Compound & Symmetry & Method & Result \\
\hline
Cs$_{2}$CN$_{2}$ & R3 & ML-r2SCAN and r2SCAN+rVV10 & static relative permittivity 7.1 \\
Mn$_{3}$InN & Pm$\bar{3}$m & ML-DFT (r2SCAN) & plasma frequency ω$_{p}$ 3.09 eV \\